Ti2O(0001) [P-3m1] on a SiO2(101) [I-42d] substrate / ML-r2SCAN+rVV10 with HSE06 band edges (remark: this method failed a lab check) / n-type Schottky barrier height 2.52 eV
NbP(001) [I4_1md] on a NdAlO3(11-20) [R-3c] substrate / ML-r2SCAN+rVV10 with HSE06 band edges (remark: this method failed a lab check; 4f levels left out) / n-type Schottky barrier height 1.60 eV